Task: estimate the ML-r2SCAN+SOC result for RbSr4As2P in P4/mmm.
Answer: coefficient α of the SOC-induced valence-band spin splitting 0.000 eV Å